In place of calculations or measurements, all entries below give a machine-learned model's estimate of what the named method would yield. Some random noise has been added.

The table lists the ML-estimated HSE06 neutral-pair binding energy (positive when the pair is more stable than its separate neutral parts) for a single W atom replacing Hf and one C atom in place of a host Hf atom on neighbouring sites in monoclinic HfO2 as 1.3 eV.
ML-estimated r2SCAN+rVV10 puts the relaxed interfacial work of separation for Ir(111)/baddeleyite-type ZrO2(-111) with an amount of H equivalent to 0.57 ML between film and substrate (remark: this method failed a lab check: a work of adhesion's change between two substrates) at 1.2 J/m2.
ML-estimated HSE06 puts the association energy (energy released on pairing, with all species neutral) for Sn on the Hf sublattice immediately neighbouring W on the Hf sublattice in hafnon, HfSiO4 at 1.05 eV.
What does ML-estimated r2SCAN give for the dopant segregation energy of Bi on a host lattice site at the buried interface of Sc3RuC4-covered Si(110) (remark: an idealized interface)? -2.03 eV.
ML-estimated r2SCAN predicts the segregation energy (energy change on moving the dopant from inside the semiconductor to its most stable interface site) for N substituting for Si located at the Si(001)/ZrCr2 boundary (remark: an idealized interface) to be -3.4 eV.
Density functional theory with ML-estimated r2SCAN puts the segregation energy (energy change on moving the dopant from inside the semiconductor to its most stable interface site) for the HfGe (FeB type)/Si(001) heterointerface hosting B at an interstitial site (remark: an idealized interface) at about -4.98 eV.
Density functional theory with ML-estimated r2SCAN puts the best-site segregation energy for ZrSi2 (C49) on SiGe(110) with substitutional Sn at the interface (remark: an idealized interface) at -0.51 eV.
System: an extra vanadium atom between lattice sites in the interfacial region of Ni3Sn4/Si(001) (remark: an idealized interface); functional: ML-estimated r2SCAN; interfacial segregation energy: -2.15 eV.
Modelling interstitial Ta held at the vacancy-centred AsV cluster in germanium with ML-estimated HSE06, one finds that the interstitial detachment energy (cost of moving the added interstitial far from the cluster, all species neutral) is about 3.0 eV.
Q: What is the ML-estimated HSE06 defect-pair binding energy for Ge containing Se on a host lattice site and Ta occupying one Ge site as nearest neighbours (remark: all defects neutral)? A: 1.37 eV.
